Compound & Symmetry & Theory & Result \\
\hline
monoclinic O$_4$H$_{10}$CuN$_{12}$ & P2$_1$/c, No. 14 & ML-r2SCAN+rVV10 & estimated band gap 1.57 eV \\
film of Pt$_3$Sn(111) on Hf-terminated SrHfO$_3$(101) & - & ML-r2SCAN+rVV10 with HSE06 band edges & electron barrier 3.24 eV \\
tetragonal In$_2$Ba$_5$Sb & I4/mcm, No. 140 & ML-r2SCAN meta-GGA & plasma frequency 1.36 eV \\
cubic Ga$_7$W$_{17}$Ti$_8$ & Fm-3m, No. 225 & ML-r2SCAN meta-GGA & bulk modulus 217 GPa \\